Calculated results with some random noise added

compound  symmetry  system  functional  remark  result
alpha-Al2O3  R-3c  C_O-C_O complex  approximate HSE06  C_O–C_O(+8) may not be converged; C_O–C_O(+6) may not be converged; the host may rearrange around C_O–C_O(+8); a level of C_O–C_O may be missing  thermodynamic charge transition level (+8/+6) from the valence band 0.85 eV
α-quartz SiO2  -  first-neighbour pair formed by the As_Si substitutional defect and the V_O defect  approximate HSE06  As_Si–v_O(+3) may not be converged; the host may rearrange around As_Si–v_O(+2); As_Si–v_O(+2) may not be converged; at or just beyond a band edge in HSE06  +3/+2 thermodynamic level (from VBM) -0.33 eV